Machine-learning estimates, not calculations

orthorhombic Li2PdO2(001) deposited on cubic GaSb(100) | ML-predicted r2SCAN+rVV10 | work of separation 0.51 J/m²
Ir(001) bonded to MgAl2O4(001) | ML-predicted r2SCAN+rVV10 (remark: this method failed a lab check: a work of adhesion's change between two substrates) | work of separation 1.07 J/m²
TiO2(101) (I41/amd) deposited on tetragonal Ag2BaGeS4(100) | ML-predicted r2SCAN+rVV10 | work of separation 0.33 J/m²
Zn(0001) bonded to CaF2(110) | ML-predicted r2SCAN+rVV10 (remark: this method failed a lab check: a work of adhesion's change between two substrates) | work of separation 0.48 J/m²
Fm-3m Co(111) on Pm-3m ZrRh3(100) | ML-predicted r2SCAN+rVV10 | work of separation 4.3 J/m²
orthorhombic MoP2(111) deposited on orthorhombic Cu3Sn(021) | ML-predicted r2SCAN+rVV10 | work of separation 1.91 J/m²
Pm-3m TbMg(100) on Fm-3m Rh2P(110) | ML-predicted r2SCAN+rVV10 | work of separation 3.67 J/m²
tetragonal CoPt(100) deposited on monoclinic Cu2GeSe3(010) | ML-predicted r2SCAN+rVV10 (remark: this method failed a lab check: work of separation) | work of separation 2.23 J/m²
orthorhombic ZnGeN2(100) deposited on monoclinic BiVO4(11-1) | ML-predicted r2SCAN+rVV10 | work of separation 1.32 J/m²
Fd-3m YIr2(110) on P63/mmc Ta4AlC3(0001) | ML-predicted r2SCAN+rVV10 | work of separation 5.05 J/m²
orthorhombic ScGe2(010) deposited on β-ThCl4(001) | ML-predicted r2SCAN+rVV10 (remark: this method failed a lab check: work of separation) | work of separation 0.97 J/m²
hexagonal Tc(0001) deposited on hexagonal Ru(10-10) | ML-predicted r2SCAN+rVV10 | work of separation 5.65 J/m²
NaCl-type ThGe(100) deposited on antifluorite Na2Te(111) | ML-predicted r2SCAN+rVV10 (remark: this method failed a lab check: work of separation) | work of separation 0.6 J/m²
Fm-3m NbN(100) on R-3m Bi4Se3(0001) | ML-predicted r2SCAN+rVV10 | work of separation 0.83 J/m²
Sr(111) bonded to RuO2(100) | ML-predicted r2SCAN+rVV10 (remark: this method has passed no lab check, and failed one on pairs that react) | work of separation 3.24 J/m²
P63/mmc PdTe(10-10) on P4/mbm V3B2(110) | ML-predicted r2SCAN+rVV10 | work of separation 3.39 J/m²
Os(0001) on HfO2(−111) (baddeleyite structure) | ML-predicted r2SCAN+rVV10 (remark: this method failed a lab check: a work of adhesion's change between two substrates) | work of separation 1.51 J/m²
hexagonal WC(11-20) deposited on β′-NbRu(110) | ML-predicted r2SCAN+rVV10 | work of separation 5.14 J/m²
tetragonal MnF2(110) deposited on tetragonal SnO2(110) | ML-predicted r2SCAN+rVV10 | work of separation 1.94 J/m²
AgMg(110) bonded to TiAl-terminated Ti3AlC(111) | ML-predicted r2SCAN+rVV10 (remark: this method has passed no lab check, and failed one on pairs that react) | work of separation 2.67 J/m²
fcc Al(111) deposited on B2 VTc(111) | ML-predicted r2SCAN+rVV10 | work of separation 4.71 J/m²
Pnma GeS(001) on Fm-3m SrF2(110) | ML-predicted r2SCAN+rVV10 | work of separation 0.24 J/m²
hexagonal Zr(10-10) deposited on β-Mg2V2O7(001) | ML-predicted r2SCAN+rVV10 (remark: this method failed a lab check: work of separation) | work of separation 3.01 J/m²
I4/mcm Ta2B(101) on Pm-3m HoTl(100) | ML-predicted r2SCAN+rVV10 | work of separation 3.61 J/m²